Estimated by a model fitted to DFT

{"compound": "P6/mmm SrPd5(0001) on I-42d CuGaS2(103)", "method": "ML-predicted r2SCAN+rVV10", "remark": "this method failed a lab check: work of separation", "work of separation [J m-2]": 2}